Surrogate-model predictions

tetragonal SnO2 (100)/α-GaGeTe (0001) junction / ML-estimated r²SCAN+rVV10 / W_sep: 0.31 J m⁻²
hexagonal FeSn (10-10)/orthorhombic Ca2Sn (100) junction / ML-estimated r²SCAN+rVV10 (remark: this method failed a lab check: work of separation) / W_sep: 1.41 J m⁻²
TiO2 (100) [P4_2/mnm]/cubic PbSe (100) junction / ML-estimated r²SCAN+rVV10 / W_sep: 0.3 J m⁻²
Pm-3m TmIn3(110) on Fm-3m K2S(111) / ML-estimated r²SCAN+rVV10 (remark: this method failed a lab check: work of separation) / W_sep: 0.55 J m⁻²
rhombohedral Sb2Te3 (0001)/tetragonal BaSe3 (101) junction / ML-estimated r²SCAN+rVV10 / W_sep: 0.33 J m⁻²
orthorhombic BaPd (111)/orthorhombic Ta3N5 (001) junction / ML-estimated r²SCAN+rVV10 (remark: this method failed a lab check: work of separation) / W_sep: 2.03 J m⁻²
bcc W (100)/orthorhombic Cu2GeTe3 (101) junction / ML-estimated r²SCAN+rVV10 / W_sep: 3.26 J m⁻²
cubic GaAs (110)/hexagonal PbI2 (0001) junction / ML-estimated r²SCAN+rVV10 / W_sep: 0.19 J m⁻²
stannite Ag2ZnSnS4 (103)/α-CdP2 (100) junction / ML-estimated r²SCAN+rVV10 / W_sep: 0.8 J m⁻²
CuPd (110)/LaAlO3 (11−20) (rhombohedral perovskite structure) / ML-estimated r²SCAN+rVV10 (remark: this method failed a lab check: a work of adhesion's change between two substrates) / W_sep: 1.41 J m⁻²
Nb (110)/W-ended W2B (001) (CuAl2 structure) / ML-estimated r²SCAN+rVV10 (remark: this method has passed no lab check, and failed one on pairs that react) / W_sep: 5.7 J m⁻²
fcc Al (100)/InSe (0001) [P6_3/mmc] junction / ML-estimated r²SCAN+rVV10 (remark: this method failed a lab check: work of separation) / W_sep: 0.27 J m⁻²
rhombohedral Bi2Te3 (0001)/rhombohedral YOF (01-12) junction / ML-estimated r²SCAN+rVV10 / W_sep: 0.27 J m⁻²
rock-salt NdTe (100)/cubic AuZn (100) junction / ML-estimated r²SCAN+rVV10 / W_sep: 1.67 J m⁻²
tetragonal RbAlF4 (100)/trigonal CaI2 (0001) junction / ML-estimated r²SCAN+rVV10 / W_sep: 0.19 J m⁻²
tetragonal CdZnTe2 (100) [zincblende (110)]/orthorhombic PtGeSe (010) junction / ML-estimated r²SCAN+rVV10 / W_sep: 0.57 J m⁻²
fcc Ag (111)/L12 ThRh3 (110) junction / ML-estimated r²SCAN+rVV10 / W_sep: 2.71 J m⁻²
cubic GeTe (100)/trigonal CaMg2Sb2 (0001) junction / ML-estimated r²SCAN+rVV10 / W_sep: 0.71 J m⁻²
rutile IrO2 (110)/orthorhombic Ba5Sb4 (100) junction / ML-estimated r²SCAN+rVV10 (remark: this method failed a lab check: work of separation) / W_sep: 2.52 J m⁻²
tetragonal TiAlN2 (001) [rock salt (100)]/cubic ScAl3 (110) junction / ML-estimated r²SCAN+rVV10 / W_sep: 2.17 J m⁻²
orthorhombic Mo2C (010)/monoclinic Ni3Sn4 (100) junction / ML-estimated r²SCAN+rVV10 / W_sep: 3.66 J m⁻²
P42/mnm TaO2(100) on Pnma NdGaO3(110) / ML-estimated r²SCAN+rVV10 (remark: this method failed a lab check: work of separation) / W_sep: 1.69 J m⁻²
trigonal IrGe4 (0001)/cubic GaN (111)B junction / ML-estimated r²SCAN+rVV10 (remark: this method failed a lab check: work of separation) / W_sep: 3.11 J m⁻²
cubic MgAu (100)/hexagonal Hf (0001) junction / ML-estimated r²SCAN+rVV10 / W_sep: 3.39 J m⁻²